Values estimated by a neural network for possibly hypothetical materials (not simulated directly).

We ran an ML model of a dielectric-dependent hybrid + spin-orbit coupling on SrZrO3/SrSnO3, pseudomorphic on CaSnO3(001) (remark: this method failed a lab check) and found that its CBO (SrSnO3 relative to SrZrO3) is -1.55 eV.

We ran an ML model of a dielectric-dependent hybrid + spin-orbit coupling on β-AlGaO3/β-Al0.25In0.5Ga1.25O3, pseudomorphic on β-Al0.25In0.25Ga1.5O3(010) (remark: this method failed a lab check) and found that its CBO (β-Al0.25In0.5Ga1.25O3 relative to β-AlGaO3) is -1.30 eV.

We ran an ML model of a dielectric-dependent hybrid + spin-orbit coupling on KxAg1−xNbO3 (x = 0.5)/AgNbO3, pseudomorphic on PbZr0.25Ti0.75O3(001) (remark: this method failed a lab check) and found that its CBO (AgNbO3 relative to K0.5Ag0.5NbO3) is -0.03 eV.

When SrGeO3/SrHfxTi1−xO3 (x = 0.75), pseudomorphic on PbGeO3(001) is calculated with an ML model of a dielectric-dependent hybrid + spin-orbit coupling (remark: this method failed a lab check), the CBO (SrHf0.75Ti0.25O3 relative to SrGeO3) is 2.26 eV.

When β-(AlxGa1−x)2O3 (x = 0.75)/β-Al1.25In0.25Ga0.5O3, pseudomorphic on β-Al1.25Ga0.75O3(001) is calculated with an ML model of a dielectric-dependent hybrid + spin-orbit coupling (remark: this method failed a lab check), the CBO (β-Al1.25In0.25Ga0.5O3 relative to β-Al1.5Ga0.5O3) is -0.76 eV.

We ran an ML model of a dielectric-dependent hybrid + spin-orbit coupling on AgNbO3/AgSbO3, pseudomorphic on SrSn0.25Ti0.75O3(001) (remark: this method failed a lab check) and found that its CBO (AgSbO3 relative to AgNbO3) is -1.39 eV.

We ran an ML model of a dielectric-dependent hybrid + spin-orbit coupling on Ba0.5Pb0.5Sn0.5Ti0.5O3/KNbO3, pseudomorphic on LaGa0.25In0.75O3(001) (remark: this method failed a lab check) and found that its CBO (KNbO3 relative to Ba0.5Pb0.5Sn0.5Ti0.5O3) is -1.36 eV.

When BiAl0.75Sc0.25O3/LaAl0.25Y0.75O3 on CaTiO3(001) is calculated with an ML model of a dielectric-dependent hybrid + spin-orbit coupling (remark: this method failed a lab check), the CBO (LaAl0.25Y0.75O3 relative to BiAl0.75Sc0.25O3) is 2.70 eV.

When PbZrO3/PbZrxHf1−xO3 (x = 0.75), pseudomorphic on KTaO3(001) is calculated with an ML model of a dielectric-dependent hybrid + spin-orbit coupling (remark: this method failed a lab check), the CBO (PbZr0.75Hf0.25O3 relative to PbZrO3) is -0.13 eV.

We ran an ML model of a dielectric-dependent hybrid + spin-orbit coupling on CaZrO3/LaSc0.75In0.25O3 on BaTiO3(001) (remark: this method failed a lab check) and found that its CBO (LaSc0.75In0.25O3 relative to CaZrO3) is 0.84 eV.

We ran an ML model of a dielectric-dependent hybrid + spin-orbit coupling on PbTiO3/LaGaO3, pseudomorphic on BaTiO3(001) (remark: this method failed a lab check) and found that its CBO (LaGaO3 relative to PbTiO3) is 1.95 eV.

When AgNbO3/AgTaO3, pseudomorphic on SrSn0.25Ti0.75O3(001) is calculated with an ML model of a dielectric-dependent hybrid + spin-orbit coupling (remark: this method failed a lab check), the CBO (AgTaO3 relative to AgNbO3) is 0.81 eV.

When CaSnO3/PbHf0.5Ti0.5O3 on NaTa0.5Sb0.5O3(001) is calculated with an ML model of a dielectric-dependent hybrid + spin-orbit coupling (remark: this method failed a lab check), the CBO (PbHf0.5Ti0.5O3 relative to CaSnO3) is -0.35 eV.

When β-Al0.5In0.25Ga1.25O3/β-(AlxGa1−x)2O3 (x = 0.25), pseudomorphic on β-Al0.25Ga1.75O3(010) is calculated with an ML model of a dielectric-dependent hybrid + spin-orbit coupling (remark: this method failed a lab check), the CBO (β-Al0.5Ga1.5O3 relative to β-Al0.5In0.25Ga1.25O3) is 0.28 eV.

When KTaxSb1−xO3 (x = 0.75)/BaxPb1−xSnO3 (x = 0.5), pseudomorphic on PbZr0.75Sn0.25O3(001) is calculated with an ML model of a dielectric-dependent hybrid + spin-orbit coupling (remark: this method failed a lab check), the CBO (Ba0.5Pb0.5SnO3 relative to KTa0.75Sb0.25O3) is -0.66 eV.

We ran an ML model of a dielectric-dependent hybrid + spin-orbit coupling on CaTiO3/LaGaO3, pseudomorphic on SrTiO3(001) (remark: this method failed a lab check) and found that its CBO (LaGaO3 relative to CaTiO3) is 1.76 eV.

When CaSnO3/BaxPb1−xTiO3 (x = 0.5), pseudomorphic on Ba0.5Pb0.5Zr0.5Ti0.5O3(001) is calculated with an ML model of a dielectric-dependent hybrid + spin-orbit coupling (remark: this method failed a lab check), the CBO (Ba0.5Pb0.5TiO3 relative to CaSnO3) is -0.46 eV.

When LaAlxIn1−xO3 (x = 0.5)/LaGaO3, pseudomorphic on SrTiO3(001) is calculated with an ML model of a dielectric-dependent hybrid + spin-orbit coupling (remark: this method failed a lab check), the CBO (LaGaO3 relative to LaAl0.5In0.5O3) is -0.67 eV.

We ran an ML model of a dielectric-dependent hybrid + spin-orbit coupling on Ba0.5Ca0.5Hf0.75Ti0.25O3/YInO3, pseudomorphic on PbHfO3(001) (remark: this method failed a lab check) and found that its CBO (YInO3 relative to Ba0.5Ca0.5Hf0.75Ti0.25O3) is 0.41 eV.

We ran an ML model of a dielectric-dependent hybrid + spin-orbit coupling on β-AlIn0.5Ga0.5O3/β-Al1.5In0.25Ga0.25O3 on β-Al1.25Ga0.75O3(001) (remark: this method failed a lab check) and found that its CBO (β-Al1.5In0.25Ga0.25O3 relative to β-AlIn0.5Ga0.5O3) is 0.89 eV.

We ran an ML model of a dielectric-dependent hybrid + spin-orbit coupling on β-(AlxGa1−x)2O3 (x = 0.75)/β-Al0.25In0.25Ga1.5O3, pseudomorphic on β-Al0.5Ga1.5O3(001) (remark: this method failed a lab check) and found that its CBO (β-Al0.25In0.25Ga1.5O3 relative to β-Al1.5Ga0.5O3) is -1.34 eV.

When KTaO3/KTaxNb1−xO3 (x = 0.25), pseudomorphic on SrTiO3(001) is calculated with an ML model of a dielectric-dependent hybrid + spin-orbit coupling (remark: this method failed a lab check), the CBO (KTa0.25Nb0.75O3 relative to KTaO3) is -0.61 eV.

When β-(InxGa1−x)2O3 (x = 0.25)/β-(AlxGa1−x)2O3 (x = 0.375), pseudomorphic on β-Ga2O3(010) is calculated with an ML model of a dielectric-dependent hybrid + spin-orbit coupling (remark: this method failed a lab check), the CBO (β-Al0.75Ga1.25O3 relative to β-In0.5Ga1.5O3) is 1.27 eV.

When BaTiO3/Sr0.5Pb0.5Hf0.25Ti0.75O3, pseudomorphic on KNbO3(001) is calculated with an ML model of a dielectric-dependent hybrid + spin-orbit coupling (remark: this method failed a lab check), the CBO (Sr0.5Pb0.5Hf0.25Ti0.75O3 relative to BaTiO3) is 0.15 eV.

We ran an ML model of a dielectric-dependent hybrid + spin-orbit coupling on LaAlxLu1−xO3 (x = 0.75)/LaAlxIn1−xO3 (x = 0.5), pseudomorphic on SrTiO3(001) (remark: this method failed a lab check) and found that its CBO (LaAl0.5In0.5O3 relative to LaAl0.75Lu0.25O3) is 0.14 eV.

When AgNbO3/SrSnxTi1−xO3 (x = 0.75), pseudomorphic on AgSbO3(001) is calculated with an ML model of a dielectric-dependent hybrid + spin-orbit coupling (remark: this method failed a lab check), the CBO (SrSn0.75Ti0.25O3 relative to AgNbO3) is 1.92 eV.

When AgNbO3/La0.5Y0.5Al0.75Lu0.25O3, pseudomorphic on AgTaO3(001) is calculated with an ML model of a dielectric-dependent hybrid + spin-orbit coupling (remark: this method failed a lab check), the CBO (La0.5Y0.5Al0.75Lu0.25O3 relative to AgNbO3) is 3.89 eV.

When KTaO3/NaSbO3, pseudomorphic on Sr0.5Pb0.5SnO3(001) is calculated with an ML model of a dielectric-dependent hybrid + spin-orbit coupling (remark: this method failed a lab check), the CBO (NaSbO3 relative to KTaO3) is -1.38 eV.

When β-Al0.25In0.25Ga1.5O3/β-(AlxGa1−x)2O3 (x = 0.75), pseudomorphic on β-Ga2O3(001) is calculated with an ML model of a dielectric-dependent hybrid + spin-orbit coupling (remark: this method failed a lab check), the CBO (β-Al1.5Ga0.5O3 relative to β-Al0.25In0.25Ga1.5O3) is 1.25 eV.

We ran an ML model of a dielectric-dependent hybrid + spin-orbit coupling on BaHfxTi1−xO3 (x = 0.5)/Ba0.5Pb0.5Zr0.75Ti0.25O3, pseudomorphic on LaAl0.5Ga0.5O3(001) (remark: this method failed a lab check) and found that its CBO (Ba0.5Pb0.5Zr0.75Ti0.25O3 relative to BaHf0.5Ti0.5O3) is -0.07 eV.

When NaSbO3/YScxIn1−xO3 (x = 0.75), pseudomorphic on KTaO3(001) is calculated with an ML model of a dielectric-dependent hybrid + spin-orbit coupling (remark: this method failed a lab check), the CBO (YSc0.75In0.25O3 relative to NaSbO3) is 3.95 eV.

When β-Al0.5In0.25Ga1.25O3/β-Al1.25In0.25Ga0.5O3, pseudomorphic on β-Ga2O3(001) is calculated with an ML model of a dielectric-dependent hybrid + spin-orbit coupling (remark: this method failed a lab check), the CBO (β-Al1.25In0.25Ga0.5O3 relative to β-Al0.5In0.25Ga1.25O3) is 0.47 eV.